| compound | symmetry | method | enthalpy of formation [eV per atom] |
|---|---|---|---|
| Ba4YPO8 | Pnnm, #58 | ML-r2SCAN | -3.08 |
| HfSe2Cl2 | C2/m, #12 | ML-r2SCAN+rVV10 | -1.55 |